Estimates for ideal, clean interfaces

Calculations on L12 Ni₃Si(110)/SiC(110) [F4̄3m] with estimated r2SCAN+rVV10 (remark: this method failed a lab check: work of separation) yield an interface separation energy of 3.9 J/m². With estimated r2SCAN+rVV10, we obtain for α-Al(111)/cubic Nb₃Sn(110) an interface separation energy of 4.3 J/m².